Estimated by a model fitted to DFT

Formula & Theory & Remark & Work of separation W_sep [J/m2] \\
\hline
bcc V(110)/cubic PbS(111) junction & estimated r2SCAN+rVV10 & this method failed a lab check: work of separation & 2.11 \\
cubic Mo3Ga(100)/rhombohedral Al2O3(01-12) junction & estimated r2SCAN+rVV10 & this method failed a lab check: work of separation & 1.96 \\